# Approximate values from a learned model (not calculations)

ML-r²SCAN predicts that Ir3Zn in contact with a-ZrO2, interfacial oxygen 4.5 nm⁻² (remark: a learned potential made the glass) has a unrelaxed work of separation of 2.56 J/m².

ML-r2SCAN+rVV10 with HSE06 band edges predicts that the Tl (0001)/rhombohedral perovskite-type LaAlO3 (11−20) interface has an electron barrier of 1.27 eV.

ML-r²SCAN predicts that Pd in the Al matrix (T = 750 K) has a free energy of segregation to grain boundaries of -0.37 eV.

ML-r2SCAN+rVV10 predicts that amorphous tantalum hafnium oxide (Hf/(Ta+Hf) = 0.07) (remark: a learned potential made the glass) has a formation energy of -3.07 eV/atom.

ML-r²SCAN gives Mg3Zn2CdGa2O9 (Pc) a mean electron effective mass of 0.32 electron masses.

ML-r²SCAN gives crystalline NiW in contact with a-ZrO2 (remark: a learned potential made the glass) a unrelaxed work of separation of 3.09 J/m².

an ML model of a learned potential gives amorphous MgSiAlOx (Mg:Si:Al = 47:33:20) a density of 2.71 g/cm³.

ML-r²SCAN gives Bi1 Fe2 Ge1 Tc2 V2 (No. 115) a shear modulus of 63 GPa.

ML-r2SCAN+rVV10 gives Rh1 Sc2 Sn1 (No. 225) a formation energy of -0.73 eV per atom.

ML-r²SCAN predicts that iron at the zinc position in zinc monoxide (No. 186) (remark: further charges may be stable) has a transition level above valence band (+1/0) of 2.12 eV.

ML-HSE gives amorphous Si82Mg18 oxynitride with 39% N (remark: a learned potential made the glass) a predicted gap with tail states of 4.40 eV.

ML-r²SCAN predicts that Cs1 F3 Hg1 (No. 221) has a hole mass of 0.95 m_e.